# Properties predicted by machine learning (not simulated directly)

[ML-r2SCAN+rVV10] film of Bi(0001) on LiCl(110) (remark: this method failed a lab check): W_sep = 0.22 J/m^2
[ML-r2SCAN with HSE06 band edges] VNi2/BeTe(110) Schottky junction (remark: this method failed a lab check): electron Schottky barrier = 1.61 eV
[ML-DFT (r2SCAN)] HfP2(10-1) surface (P21/m, monoclinic): vacuum work function = 4.57 eV
[ML-r2SCAN+rVV10] FeRu3Al2(103) surface (P4/mmm, tetragonal): γ_surf = 2.84 J/m^2
[ML-r2SCAN with HSE06's shift] amorphous Zr22S42Te36 (remark: a learned potential made the glass; this method failed a lab check): estimated optical band gap (Tauc) = 1.10 eV
[ML-DFT (r2SCAN)] Zn2AlPN4 (Cc, monoclinic) (remark: without LO-TO splitting): highest phonon wavenumber at q = 0 (without LO–TO splitting) = 938 cm-1
[ML-r2SCAN+rVV10] Sr2SiS4 (P21/m), (001) surface: γ_surf = 0.49 J/m^2
[ML-r2SCAN+rVV10 with HSE06 band edges] Pnma PtSi(100) on Ia-3 Tm2O3(110) (remark: this method failed a lab check; 4f levels left out): electron Schottky barrier = 1.99 eV
[ML-r2SCAN+rVV10] AgCd2AlTe4(211) surface (I-42m, tetragonal): γ_surf = 0.46 J/m^2
[ML-DFT (r2SCAN)] interface between CaSi and SiO2 (remark: a learned potential made the glass): unrelaxed interfacial separation energy per unit area = 2.01 J/m^2
[ML-DFT (r2SCAN)] Mg5In10Co8Au12 (Cmmm, orthorhombic): electron-phonon resistivity at 300 K = 25.2 μΩ·cm
[ML-r2SCANh] NaIn5Ti2S12 (Pbam, orthorhombic) (remark: without LO-TO splitting): highest phonon wavenumber at q = 0 (without LO–TO splitting) = 382 cm-1
[ML-r2SCAN+rVV10] a-Zn26.5Mg23.5O50 (remark: a learned potential made the glass): energy of formation = -2.11 eV/atom
[ML-r2SCAN+U] GdAu2F8 (I222, orthorhombic): estimated E_gap = 0.35 eV
[an ML model of a learned potential] amorphous germanium-antimony-tellurium-selenium (15 at.% Ge, 4 at.% Sb, 74 at.% Te and 7 at.% Se): mass per unit volume = 5.42 g/cm3
[ML-r2SCAN+rVV10] amorphous N47H28B15Si10 at 2.708 g/cm³ (remark: a learned potential made the glass): energy of formation = -0.79 eV/atom
[ML-HSE06 with spin–orbit coupling] Al0.1875Ga0.8125As0.9375Sb0.0625/Si1−xGex (x = 0.96875) heterojunction, strained to Al0.75Ga0.25As (001) (remark: this method failed a lab check): CBM of the second layer relative to the first layer = -0.09 eV
[ML-RPBE] Sn2O5 (I-4), (110) surface: RPBE-calculated oxygen adsorption energy ΔE_O* = 2.91 eV
[ML-DFT (r2SCAN)] LaLu7Ta8O32 (C2, monoclinic): effective mass of electrons = 4.9 m₀
[ML-r2SCAN+rVV10 with HSE06 band edges] Mg(10-10) contact to WSSe monolayer (S side down) (remark: this method failed a lab check): electron Schottky barrier = 0.30 eV
[ML-DFT (r2SCAN)] NdFe4B4 (P42/n, tetragonal), one iron and one boron atom with their lattice sites swapped, charge: 0: formation energy of a pair of neighbouring anti-site defects = 2.53 eV
[ML-DFT (r2SCAN)] Sr14Zr2Pd7WO28 (P-1, triclinic), neutral V_O, oxygen-rich environment: E_form = 2.78 eV
[ML-r2SCAN+rVV10] MgIn7AgSe6S6 (P4/m, tetragonal): elastic shear modulus = 15.8 GPa
[ML-DFT (r2SCAN)] La4TiN4 (C2/m, monoclinic): elastic shear modulus = 53 GPa
[ML-r2SCAN+rVV10] Bi (R-3m, rhombohedral), dilute-limit Al incorporation: heat of solution with respect to the pure elemental solute = 0.83 eV
[ML-r2SCAN+rVV10 with HSE06 band edges] film of Ar(100) on RbYS2(0001): VBM of the film relative to the substrate = -7.25 eV
[ML-HSE06 with spin–orbit coupling] InAs1−xPx (x = 0.8125)/Zn0.5Cd0.5S0.125Se0.625Te0.25 heterojunction, strained to InP (001) (remark: this method failed a lab check): CBM of the second layer relative to the first layer = 0.14 eV
[ML-hybrid DFT (HSE06)] Pb4Bi2O7 (P21, monoclinic): estimated E_gap = 2.78 eV
[ML-r2SCAN+U] Sm2ZnTiO6 (P21/c): static k value = 28.5
[ML-DFT (r2SCAN)] KSnSe(PSe4) (C2/c), (001) surface, from the bulk band edges: ionization energy = 5.38 eV
[ML-r2SCAN+rVV10] In(001) contact to MoSe2 monolayer: unrelaxed separation energy per unit area = 0.41 J/m^2
[ML-r2SCAN with HSE06 band edges] In2AlAs3 (C2221, orthorhombic), Ge_As, in the growth limit that most favours this defect (remark: further charges may be stable): E_form (EF at midgap) = 0.68 eV